Estimated by a model fitted to DFT

Crystal & Method & Remark & Work of separation W$_{sep}$ [J/m2] \\
\hline
P63/mmc Sr(10-11) on Pmmn Cu3Al(001) & ML-predicted r2SCAN+rVV10 & - & 2.01 \\
TaO$_{2}$(100)/YMg(110) & ML-predicted r2SCAN+rVV10 & - & 1.76 \\
LaTaO$_{4}$(001)/Si(100) & ML-predicted r2SCAN+rVV10 & - & 1.17 \\
Zr$_{5}$Al$_{3}$C(0001)/Mg(10$\bar{1}$0) & ML-predicted r2SCAN+rVV10 & - & 2.22 \\
CuZn(110) on Ti-ended Ti5Si3(10−11) (Mn5Si3 structure) & ML-predicted r2SCAN+rVV10 & this method has passed no lab check, and failed one on pairs that react & 3.08 \\
TmTl(100)/ScGe(001) & ML-predicted r2SCAN+rVV10 & - & 2.28 \\
Sr$_{2}$Nb$_{5}$O$_{9}$(001)/LaB$_{6}$(111) & ML-predicted r2SCAN+rVV10 & - & 0.99 \\
P-6m2 MoP(10-11) on P4/mbm Ta3B2(110) & ML-predicted r2SCAN+rVV10 & - & 5.16 \\
Mo$_{5}$Si$_{3}$(100)/YSb(100) & ML-predicted r2SCAN+rVV10 & - & 2.37 \\
Cmcm SrSn(111) on P63/mmc Zr(10-10) & ML-predicted r2SCAN+rVV10 & - & 1.91 \\
HoRh(100)/ScAl$_{3}$(100) & ML-predicted r2SCAN+rVV10 & - & 4.09 \\
W$_{2}$C(010)/cubic ZrO$_{2}$(110) & ML-predicted r2SCAN+rVV10 & this method failed a lab check: work of separation & 2.66 \\